Estimates from a network trained on simulations for possibly hypothetical materials.

hexagonal Al1 N2 P1 Ti4 (P6̄m2, no. 187) by ML-PBEsol -> shear modulus of elasticity 129 GPa
orthorhombic F6 Ge1 Si1 (Fmmm, no. 69), Fᵢ by ML-r2SCAN+rVV10 with HSE06 band edges (remark: further charges may be stable) -> (0/-) acceptor level above the valence band 1.94 eV
amorphous Te68N23Al9 oxide by ML-r2SCAN+rVV10 (remark: a learned potential made the glass) -> ρ 5.10 g/cm^3
tetragonal Pd2 Sn2 Y1 (P4/nmm, no. 129) by ML-r²SCAN -> Drude plasma energy ħΩ_p 5.02 eV
SiGe(100)/VH₂ interface by ML-r²SCAN -> interfacial energy 1.22 J/m^2
monoclinic Cl3 Rb2 (C2/m, no. 12) by ML-HSE06 -> estimated E_gap 3.81 eV
Os(0001) bonded to TiO₂(100) (rutile structure) by ML-r2SCAN+rVV10 (remark: this method failed a lab check) -> work of separation (WoS) 1.19 J/m^2
Ir(001) bonded to Na₂O(111) (antifluorite structure) by ML-r2SCAN+rVV10 with HSE06 band edges -> φBn 2.59 eV
amorphous Si72Nb18Ti10 oxide by ML-r2SCAN with HSE06's shift (remark: a learned potential made the glass; this method failed a lab check) -> estimated Tauc optical gap 4.86 eV
orthorhombic LaInO₃(001)/tetragonal CuInSe₂(110) interface by ML-r2SCAN+rVV10 (remark: this method failed a lab check) -> work of interfacial separation 1.12 J/m^2
amorphous Ti49Hf26Mg25 oxide by ML-r2SCAN+rVV10 (remark: a learned potential made the glass) -> ρ 5.47 g/cm^3
Y3Zn2InO8 (P4332) by ML-r²SCAN -> enthalpy of formation -2.80 eV atom⁻¹
tetragonal O5 Sc4 Ti1 (I4/mmm, no. 139), neutral V_O, in the oxygen-rich limit by ML-r²SCAN -> E_f 6.09 eV
rhombohedral K1 Tb1 Te2 (R3̄m, no. 166) by ML-r²SCAN -> r2SCAN-BTE orientationally averaged lattice thermal conductivity at 300 K in the isotopically pure limit 2.83 W/(m K)
monoclinic Ba1 Ge1 O7 Sr5 Te1 (C2/c, no. 15), Oᵢ by ML-r2SCAN with HSE06 band edges (remark: further charges may be stable) -> (+/0) donor level above the valence band 0.28 eV
largely disordered LuPt on amorphous HfO2 by ML-r²SCAN (remark: a learned potential made the glass; this method failed a lab check) -> metal gate effective work function 3.52 eV